Surrogate-model predictions

| Compound | Method | Remark | Work of separation [J/m²] |
|---|---|---|---|
| HfMo2(100)/YPt2(100) | ML-estimated r2SCAN+rVV10 | - | 5.1 |
| cubic LaAlO3(110)/GdGaO3(001) | ML-estimated r2SCAN+rVV10 | - | 3.6 |
| NiGe(001)/IrF3(01-12) | ML-estimated r2SCAN+rVV10 | this method failed a lab check: work of separation | 2.3 |
| P-6m2 MoP(0001) on Ibam SiSe2(110) | ML-estimated r2SCAN+rVV10 | this method failed a lab check: work of separation | 2 |
| FeAl6(001)/NbP(001) | ML-estimated r2SCAN+rVV10 | - | 3.8 |
| SrSn(111)/ZrNi3(10-10) | ML-estimated r2SCAN+rVV10 | - | 2.4 |
| PdGe(011)/CdBr2(0001) [4H polytype] | ML-estimated r2SCAN+rVV10 | this method failed a lab check: work of separation | 0.3 |
| CsO(011)/CdCN2(11-20) | ML-estimated r2SCAN+rVV10 | - | 0.3 |
| Ni3C(10-14)/BaS3(001) | ML-estimated r2SCAN+rVV10 | this method failed a lab check: work of separation | 2.3 |
| In(110)/TiSi(001) | ML-estimated r2SCAN+rVV10 | - | 1.7 |
| Ba3SnO(110)/PrMg2(110) | ML-estimated r2SCAN+rVV10 | - | 0.9 |
| Nb(100)/CaCN2(11-20) | ML-estimated r2SCAN+rVV10 | this method failed a lab check: work of separation | 1.5 |